Estimates, from a fitted model

# ML-estimated melting point [kelvin]; ML-estimated bulk modulus [GPa]; ML-estimated shear modulus [GPa]; ML-estimated Vickers hardness [GPa]
Ca15TbYAu9 = 1086, 41.5, 14.9, 1.91
CaCu = 847, 35.3, 14.6, 1.11
Mg2H3Cl = 994, 40.2, 27.6, 2.81
dysprosium monoselenide = 2468, 84, 36.1, 2.35
Si4C = 1656, 130, 91, 13.4
MgGeS3 = 1113, 48.0, 26.6, 3.13
cobalt tribromide = 503, 14.9, 8.9, 1.27
Nb1.34Fe1.66 = 1721, 215, 87, 12.6
scandium tribromide = 1009, 15.5, 10.0, 0.93
Sn3Pt7 = 1510, 189, 56, 3.74
Cs1.3Rb0.7 = 322, 2.19, 0.81, 0.188
Cs6Nb4S25 = 911, 15.8, 9.8, 1.40
Li2GaF = 930, 47.0, 31.4, 2.29
LaPd2 = 1627, 108, 35.0, 3.56
RbLiH2 = 730, 14.9, 13.1, 1.29
KGa2 = 860, 31.2, 17.9, 2.41
Mg2SiGe2 = 903, 60, 28.0, 3.70
Y9As3Si2O25 = 1992, 147, 62, 8.3
LaBRh2O6 = 1728, 167, 62, 11.0
FePb2 = 781, 64, 21.9, 1.39
SeOCl2 = 257, 9.0, 5.2, 0.63
Al23S50 = 1093, 36.2, 24.8, 3.22
Ca0.18Ba0.82F2 = 1463, 61, 27.3, 1.59
SrTlFeSiO6 = 1442, 124, 54, 7.3
SrPd3 = 1579, 104, 39.7, 2.43
Nd4SiO8 = 2293, 139, 57, 8.5
Ca6Ge5Mg2O18 = 1671, 90, 25.8, 5.4
PrGa12Os4 = 1474, 128, 64, 6.4
Rb3YCl6 = 1045, 15.6, 7.7, 0.52
Cl4Na2Pt = 710, 17.0, 9.2, 0.88
CuCs2Se3Ca (F-43m) = 1060, 24.3, 10.5, 1.25
Ga2SiO5 = 1792, 147, 77, 9.7